ML-r2SCAN+rVV10 gives BaAlSbTe4 [P21/m] a minimal lattice thermal conductivity (k_min) of 0.280 W/m·K.

ML-r2SCAN predicts that InGaCl4 [P-42c] has a maximum shear piezoelectric coefficient d of 41 pC/N.

ML-r2SCAN predicts that Ga4C3S [R-3m] has a K/G of 1.56.

ML-r2SCAN+rVV10 with HSE06 band edges gives Fm-3m PtIn2(111) on R-3m MgCN2(01-12) (remark: this method failed a lab check) a Schottky barrier Φ_p of 2.54 eV.